1. Ra2CuO2Br (R-3m, rhombohedral), (10-14) surface plane: ML-r2SCAN+U+rVV10 ionization energy 3.65 eV
2. K4Cu2Se2S (Pbcn, orthorhombic), (111) surface plane: ML-DFT (r2SCAN) ionization energy 3.16 eV